Machine-learning estimates, not calculations

[estimated r2SCAN+rVV10] CdAs2O6 (10-10)/ferroelectric orthorhombic ZrO2 (110) interface: work per unit area to separate the interface into two free surfaces = 1.39 J/m^2
[estimated r2SCAN+rVV10] MgO2H2 (0001)/InSb (111)A interface: work per unit area to separate the interface into two free surfaces = 0.3 J/m^2
[estimated r2SCAN+rVV10] Sr4As2O (101)/hexagonal MoS2 (0001) interface: work per unit area to separate the interface into two free surfaces = 0.67 J/m^2
[estimated r2SCAN+rVV10] YH2 (110)/PtSn2 (110) interface: work per unit area to separate the interface into two free surfaces = 1.6 J/m^2
[estimated r2SCAN+rVV10] Ca (110)/TiAl (110) interface: work per unit area to separate the interface into two free surfaces = 1.45 J/m^2
[estimated r2SCAN+rVV10] Tl (0001) on a LiAlO2 (100) substrate (remark: this method failed a lab check: a work of adhesion's change between two substrates): reversible work per unit area to separate the interface into two free surfaces = 0.37 J/m^2
[estimated r2SCAN+rVV10] YCuS2 (100)/SiSe2 (010) interface: work per unit area to separate the interface into two free surfaces = 0.32 J/m^2
[estimated r2SCAN+rVV10] IrGe4 (10-11)/Fe (110) interface: work per unit area to separate the interface into two free surfaces = 3.36 J/m^2
[estimated r2SCAN+rVV10] Fm-3m TaN(100) on Pm-3m TiRe(100): work per unit area to separate the interface into two free surfaces = 6.95 J/m^2
[estimated r2SCAN+rVV10] HoMg (100)/TlInS2 (10-10) interface (remark: this method failed a lab check: work of separation): work per unit area to separate the interface into two free surfaces = 2.85 J/m^2
[estimated r2SCAN+rVV10] Hf5Si3 (10-10)/CoPt (101) interface: work per unit area to separate the interface into two free surfaces = 4.52 J/m^2
[estimated r2SCAN+rVV10] AuZn (110)/HfGeTe4 (010) interface (remark: this method failed a lab check: work of separation): work per unit area to separate the interface into two free surfaces = 0.65 J/m^2
[estimated r2SCAN+rVV10] Pnma TiSi(110) on R-3c Ni3C(11-23): work per unit area to separate the interface into two free surfaces = 3.85 J/m^2
[estimated r2SCAN+rVV10] Ru2B3 (10-12)/YSi (010) interface: work per unit area to separate the interface into two free surfaces = 3.01 J/m^2
[estimated r2SCAN+rVV10] Cu (001) on a HfSi2 (111) substrate (remark: this method has passed no lab check, and failed one on pairs that react): reversible work per unit area to separate the interface into two free surfaces = 3.12 J/m^2
[estimated r2SCAN+rVV10] Al (111) on an IrSi (011) substrate (remark: this method has passed no lab check, and failed one on pairs that react): reversible work per unit area to separate the interface into two free surfaces = 2.6 J/m^2
[estimated r2SCAN+rVV10] Zr3AlN (001)/Nb4O5 (201) interface: work per unit area to separate the interface into two free surfaces = 2.93 J/m^2
[estimated r2SCAN+rVV10] β-W (100)/V6Si5 (010) interface: work per unit area to separate the interface into two free surfaces = 5.38 J/m^2
[estimated r2SCAN+rVV10] FeNi3 (111)/Mo5Si3 (110) interface: work per unit area to separate the interface into two free surfaces = 4.22 J/m^2
[estimated r2SCAN+rVV10] SrO2 (001)/Ca2Ge (001) interface: work per unit area to separate the interface into two free surfaces = 1.62 J/m^2
[estimated r2SCAN+rVV10] R-3c Al2O3(0001) on R-3m Ba2PCl(0001): work per unit area to separate the interface into two free surfaces = 0.73 J/m^2
[estimated r2SCAN+rVV10] Ti3Se4 (10-10)/K2SnCl6 (110) interface (remark: this method failed a lab check: work of separation): work per unit area to separate the interface into two free surfaces = 1.31 J/m^2
[estimated r2SCAN+rVV10] Ag (100)/bcc W (111) interface: work per unit area to separate the interface into two free surfaces = 2.87 J/m^2
[estimated r2SCAN+rVV10] PbTi3O7 (001)/Ag3PSe4 (010) interface: work per unit area to separate the interface into two free surfaces = 0.51 J/m^2
[estimated r2SCAN+rVV10] LuPd (110)/FePt (101) interface: work per unit area to separate the interface into two free surfaces = 3.46 J/m^2
[estimated r2SCAN+rVV10] Ti3SiC2 (0001)/CaI2 (0001) interface (remark: this method failed a lab check: work of separation): work per unit area to separate the interface into two free surfaces = 0.18 J/m^2
[estimated r2SCAN+rVV10] ZrSi2 (010)/LiGa (111) interface: work per unit area to separate the interface into two free surfaces = 1.84 J/m^2
[estimated r2SCAN+rVV10] P4/mmm Ba2Nb5O9(001) on Pnnm RuSb2(110) (remark: this method failed a lab check: work of separation): work per unit area to separate the interface into two free surfaces = 1.05 J/m^2
[estimated r2SCAN+rVV10] Ti3AlC2 (0001)/NbBO4 (100) interface (remark: this method failed a lab check: work of separation): work per unit area to separate the interface into two free surfaces = 3.62 J/m^2
[estimated r2SCAN+rVV10] P63/mmc WSe2(0001) on P3221 SiO2(10-10): work per unit area to separate the interface into two free surfaces = 0.37 J/m^2
[estimated r2SCAN+rVV10] Cu3Au (100)/CuAu (110) interface: work per unit area to separate the interface into two free surfaces = 3.53 J/m^2
[estimated r2SCAN+rVV10] Ce (111) on an IrSi (011) substrate (remark: this method has passed no lab check, and failed one on pairs that react): reversible work per unit area to separate the interface into two free surfaces = 3.7 J/m^2